Estimates, from a fitted model

Each compound, then its ML-estimated bandgap [eV]
WMg₅CaO₉ | 4.05
InSiSe₃ | 1.78
Cm K2Hg3I8 | 2.55
In₂Li₂TeSe₃ | 2.28
Cr0.92Fe0.08Cl3 | 1.99
P6₃/mmc Zn₃CeSb₃ | 0.13
CrCl₃O₉ | 2.96
Sr₃Bi₀.₉₉Ta₀.₀₁P₃O₁₂ | 4.01
BaO₀.₄H₁.₆ | 3.23
Lu0.68Yb0.32VO4 | 3.61
PbIn₂MgS₅ | 1.90
P-3m1 Mg₂P₂Sr | 2.09
Cs1.96Rb0.04Pt3Se4 | 1.65
Cu₇GeIO₅ | 1.94
ZnPS₅H₃ | 3.51
LaCs₂P₂S₇ | 3.47
P31m Ga32Ir6S21 | 1.93
R-3 TiCo₀.₁₄Ni₀.₈₆O₃ | 2.33
KZr2V3O12 | 2.82
CsFeC3O3 | 3.06
SnZnLi₂Te₄ | 1.08
LaNaBaO₃ | 4.69
Zn₀.₉₃S₀.₈₅Ga₀.₀₇P₀.₁₅ | 2.75
Sr₄SbON | 1.46